Surrogate-model predictions

W (100) (Pm-3n) on a trigonal Cs2PtC2 (11-20) substrate by ML-estimated r²SCAN+rVV10 (remark: this method failed a lab check: work of separation) → W_sep 1.74 J m-2
cubic La (111) on a rhombohedral Sb2TeSe2 (0001) substrate by ML-estimated r²SCAN+rVV10 (remark: this method failed a lab check: work of separation) → W_sep 1.93 J m-2
hexagonal YB2 (10-11) on a monoclinic In2Ge2O7 (110) substrate by ML-estimated r²SCAN+rVV10 (remark: this method failed a lab check: work of separation) → W_sep 2.74 J m-2
trigonal Co2AlSi2 (01-11) on a monoclinic MoO2 (010) substrate by ML-estimated r²SCAN+rVV10 → W_sep 1.69 J m-2
cubic InSb (110) on a tetragonal AgGaSe2 (101) substrate by ML-estimated r²SCAN+rVV10 → W_sep 0.59 J m-2
P4/mcc NbTe4(100) on Immm Sr2PdO3(001) by ML-estimated r²SCAN+rVV10 (remark: this method failed a lab check: work of separation) → W_sep 0.51 J m-2
tetragonal ZrAl3 (001) on a hexagonal TaS2 (0001) substrate by ML-estimated r²SCAN+rVV10 → W_sep 1.62 J m-2
tetragonal CoGa3 (001) on a cubic NaCl (100) substrate by ML-estimated r²SCAN+rVV10 (remark: this method failed a lab check: work of separation) → W_sep 0.32 J m-2
C2/c Pd5B2(100) on Ibam SiSe2(100) by ML-estimated r²SCAN+rVV10 (remark: this method failed a lab check: work of separation) → W_sep 0.89 J m-2
orthorhombic SiSe2 (010) on a cubic SrCl2 (111) substrate by ML-estimated r²SCAN+rVV10 → W_sep 0.2 J m-2
Fm-3m Co2MnSi(110) on Pbam Bi2Al4O9(100) by ML-estimated r²SCAN+rVV10 (remark: this method failed a lab check: work of separation) → W_sep 0.7 J m-2
cubic Cs (111) on a trigonal SrGeTeO6 (11-22) substrate by ML-estimated r²SCAN+rVV10 (remark: this method failed a lab check: work of separation) → W_sep 1.71 J m-2
Al(001) on Sr-ended SrVO3(001) (cubic perovskite structure) by ML-estimated r²SCAN+rVV10 (remark: this method has passed no lab check, and failed one on pairs that react) → W_sep 0.77 J m-2
orthorhombic YGe (111) on a tetragonal NbIr (101) substrate by ML-estimated r²SCAN+rVV10 → W_sep 2.94 J m-2
cubic Si (110) on a tetragonal MgF2 (100) substrate by ML-estimated r²SCAN+rVV10 → W_sep 0.46 J m-2
cubic Pb (111) on a hexagonal YSi2 (11-20) substrate by ML-estimated r²SCAN+rVV10 → W_sep 1 J m-2